Predictions of a model fitted to DFT for possibly hypothetical materials

Q: What does ML-r2SCAN shifted to the HSE06 gap give for EuH2V2O7 in C2/c?
A: The zero-frequency electronic refractive index is 2.19.